compound	space group	theory	result
orthorhombic Au1 Be1 Cs1 S2	Cmme, no. 67	ML-r2SCAN+rVV10	CBM effective mass 0.48 m_e
As3P	Cmcm	ML-DFT (r2SCAN)	free-carrier plasma frequency 2.56 eV
Ge2ZnAl3	P63/mmc	ML-DFT (r2SCAN)	resistivity ρ at 300 K 12.6 μΩ-cm
tetragonal Ba1 Ca2 Ga1 Ge1	I4mm, no. 107	ML-DFT (r2SCAN)	compression modulus 32.7 GPa